Surrogate-model predictions

At the ML-predicted HSE06 level, the Cu_i defect and substitutional Mn on the B site side by side in bulk hexagonal BN (remark: shallow levels aren't counted) shows a CBM-referenced depth of ε(-1/-2) of 0.13 eV.

According to ML-predicted HSE06, a complex of a Cd atom occupying a Ga site and Zn substituting for Ga in wurtzite GaN (P63mc) (remark: shallow levels aren't counted) has a transition level below conduction band (0/-1) of 2.77 eV.

According to estimated HSE06, Sc occupying one Ga site immediately neighbouring the As_Ga substitutional defect in zinc-blende GaAs (remark: shallow levels aren't counted) has a +2/+1 thermodynamic level below the CBM of 0.88 eV.

According to estimated HSE06, the S-on-Si substitution and S occupying one C site on neighbouring sites in 3C-SiC (F-43m) (remark: shallow levels aren't counted) has a ε(+2/+1) measured down from the conduction band edge of 0.36 eV.

At the surrogate HSE06 level, the Na_Sn-Li_i complex in rutile SnO2 (remark: shallow levels aren't counted) shows a distance of the +2/+1 level below the conduction band of 2.79 eV.

According to ML-predicted HSE06, a vacant N site in the first coordination shell of Nb on the Al sublattice in w-AlN (remark: shallow levels aren't counted) has a ε(0/-1) measured down from the conduction band edge of 1.39 eV.

According to estimated HSE06, oxygen in place of one carbon atom beside sodium at a carbon site in diamond (remark: shallow levels aren't counted) has a -2/-3 transition level relative to the CBM (downward) of 0.77 eV.